{"compound": "trigonal Ir2N", "space_group": "P-3m1, No. 164", "system": "Ir–N exchange defect, charge: 0", "method": "ML-r²SCAN", "formation energy of a pair of neighbouring anti-site defects [eV]": 3.60}
{"compound": "tetragonal GeSiS4", "space_group": "I-4, No. 82", "system": "Ga substitutional on Ge", "method": "ML-DD-RSH-CAM", "remark": "further charges may be stable", "acceptor ionization energy (0/-) [eV]": 1.07}
{"compound": "KNpH2Cl8", "space_group": "P1", "method": "ML-r²SCAN+rVV10", "effective hole mass [mₑ]": 19.8}
{"compound": "monoclinic Cu2CdSiSeS3", "space_group": "Cm, No. 8", "system": "S vacancy", "method": "ML-HSE06", "remark": "further charges may be stable", "acceptor ionization energy (0/-) [eV]": 1.96}
{"compound": "orthorhombic Lu4NiTe", "space_group": "Pnma, No. 62", "method": "ML-r²SCAN", "predicted band gap [eV]": 0.00}
{"compound": "monoclinic Co3Rh2Pt2 (10-1)", "space_group": "C2/m, No. 12", "method": "ML-r²SCAN", "workfunction [eV]": 4.75}
{"compound": "monoclinic Hf10Cu3Ge9", "space_group": "P21, No. 4", "method": "ML-r²SCAN", "intrinsic resistivity at 300 K [micro-ohm cm]": 64}
{"compound": "crystalline TiTc/a-Al2O3 gate stack, with 7 O/nm² at the interface", "method": "ML-r²SCAN", "remark": "a learned potential made the glass; this method failed a lab check", "effective work function [eV]": 4.49}
{"compound": "BeO(10−10) (wurtzite structure) covered by Zn(0001)", "method": "ML-r²SCAN+rVV10", "remark": "this method failed a lab check", "interfacial work of separation [J/m²]": 0.42}
{"compound": "orthorhombic Nb13Pd3", "space_group": "Amm2, No. 38", "method": "ML-r²SCAN", "free-carrier plasma frequency [eV]": 4.12}
{"compound": "trigonal Ru3Sc2Si (10-10)", "space_group": "P-3m1, No. 164", "method": "ML-r²SCAN", "workfunction [eV]": 3.67}
{"compound": "tetragonal HfS", "space_group": "P4/nmm, No. 129", "system": "S–Hf exchange defect, charge: 0", "method": "ML-r²SCAN", "formation energy of a pair of neighbouring anti-site defects [eV]": 3.96}
{"compound": "orthorhombic CaLaAgTeSe2", "space_group": "Cmcm, No. 63", "method": "ML-r²SCAN+rVV10", "effective hole mass [mₑ]": 0.74}
{"compound": "monoclinic Sc2Si2Se7", "space_group": "C2/m, No. 12", "system": "Sc–Si exchange defect, charge: 0", "method": "ML-r²SCAN", "formation energy of a pair of neighbouring anti-site defects [eV]": 1.87}
{"compound": "Ti3VN5", "space_group": "Cm", "method": "ML-r²SCAN", "predicted band gap [eV]": 0.00}
{"compound": "orthorhombic Cs2LiAl5Cu2S10", "space_group": "Ima2, No. 46", "system": "Ba substitutional on Cs", "method": "ML-HSE06", "remark": "further charges may be stable", "trap level E_t − E_v (+/0) [eV]": 3.04}
{"compound": "Si15.3Sc12.2Sr11.8O60.7 glass", "method": "ML-r²SCAN", "remark": "a learned potential made the glass", "predicted bandgap energy with band tails included [eV]": 4.32}
{"compound": "TlCuAsO4", "space_group": "C2/c", "system": "neutral As vacancy, As-rich", "method": "ML-r²SCAN", "E_f [eV]": 7.40}
{"compound": "glassy yttrium-silicon (85 at.% Y and 15 at.% Si, ρ = 2.507 g/cm³)", "method": "ML-r²SCAN+rVV10", "remark": "a learned potential made the glass", "tensile modulus [GPa]": 58}
{"compound": "Si20.5B9.7Mg7.1O62.7 glass", "method": "ML-r²SCAN+rVV10", "remark": "a learned potential made the glass", "ρ [g/cm³]": 2.30}
{"compound": "SrSnO3(010) [Pnma]/YNiBi(100) [F-43m]", "method": "ML-r²SCAN+rVV10", "remark": "this method failed a lab check", "interfacial work of separation [J/m²]": 2.13}
{"compound": "orthorhombic AgGa", "space_group": "Pmmn, No. 59", "method": "ML-r²SCAN", "direction-averaged coefficient of linear thermal expansion (CLTE) at 300 K [ppm/K]": 23.2}
{"compound": "monoclinic Rb3LaY2S6", "space_group": "C2/m, No. 12", "method": "ML-r²SCAN", "electron effective mass m* [mₑ]": 0.61}
{"compound": "Mg2PdAl", "space_group": "P63/mmc", "method": "ML-r²SCAN", "rigidity modulus [GPa]": 46.0}
{"compound": "hexagonal La3NiSiS7", "space_group": "P63, No. 173", "method": "ML-r²SCAN", "predicted band gap [eV]": 0.45}
{"compound": "monoclinic Dy2HfSnW2O12 (021)", "space_group": "P2, No. 3", "method": "ML-r²SCAN", "surface energy [J/m²]": 0.84}
{"compound": "cubic Cu3In (211)", "space_group": "Fm-3m, No. 225", "method": "an ML model of the study of adsorption in HSE06 (starting from r²SCAN's structures)", "ΔE_ads(NH3) at the HSE06 level [eV]": -0.53}
{"compound": "monoclinic Np2Pa3O10F5", "space_group": "Cc, No. 9", "method": "ML-r²SCAN", "electron effective mass m* [mₑ]": 20.8}
{"compound": "RhBi in contact with GaAs(110)", "method": "ML-r²SCAN", "specific interface energy γ_i [J/m²]": 0.52}
{"compound": "BaWO4(001) (scheelite structure) covered by La(001)", "method": "ML-r²SCAN+rVV10", "remark": "this method failed a lab check", "interfacial work of separation [J/m²]": 1.12}
{"compound": "tetragonal Ta4OsSi3", "space_group": "I4/mcm, No. 140", "method": "ML-r²SCAN", "free-carrier plasma frequency [eV]": 2.44}
{"compound": "cubic Ni5GaSe8", "space_group": "F-43m, No. 216", "method": "ML-r²SCAN", "rigidity modulus [GPa]": 34.6}